Hf(10-11) on a CaNb2O4(100) substrate was studied in ML-r²SCAN+rVV10 (remark: this method failed a lab check), where its work of separation W_sep equals 1.9 J/m².
Within ML-r²SCAN+rVV10, GaSb(110) on a Nb(110) substrate (remark: this method failed a lab check) is found to have a work of separation W_sep of 2.5 J/m².
V3S(110) on a Lu2SiO5(10-1) substrate was studied in ML-r²SCAN+rVV10 (remark: this method failed a lab check), where its work of separation W_sep equals 1.5 J/m².
Within ML-r²SCAN+rVV10, Ag2ZnSnS4(103) on a Sb2Te2Se(0001) substrate, lattice match 2 (remark: this method failed a lab check) is found to have a work of separation W_sep of 0.3 J/m².
Ge(100) on a MgBr2(0001) substrate was studied in ML-r²SCAN+rVV10 (remark: this method failed a lab check), where its work of separation W_sep equals 0.2 J/m².
Ta(110) on a MgSb2O6(101) substrate was studied in ML-r²SCAN+rVV10 (remark: this method failed a lab check), where its work of separation W_sep equals 4.4 J/m².
P63/mmc Ti(10-10) on F-43m HfPdSn(110) was studied in ML-r²SCAN+rVV10 (remark: this method failed a lab check), where its work of separation W_sep equals 3.7 J/m².
InGaP2(100) [zincblende (110)] on a LaRhO3(001) substrate was studied in ML-r²SCAN+rVV10 (remark: this method failed a lab check), where its work of separation W_sep equals 2.1 J/m².
Within ML-r²SCAN+rVV10, P63mc ZnO(10-10) on R-3m AgScO2(01-12) (remark: this method failed a lab check) is found to have a work of separation W_sep of 1.3 J/m².
Zr5Te4(110) on a WSi2(001) substrate, lattice match 3 was studied in ML-r²SCAN+rVV10 (remark: this method failed a lab check), where its work of separation W_sep equals 1.6 J/m².
Within ML-r²SCAN+rVV10, Nb(100) on an AgAlSe2(101) substrate (remark: this method failed a lab check) is found to have a work of separation W_sep of 2.3 J/m².
hexagonal MoTe2(0001) on a Th(111) substrate was studied in ML-r²SCAN+rVV10 (remark: this method failed a lab check), where its work of separation W_sep equals 1.2 J/m².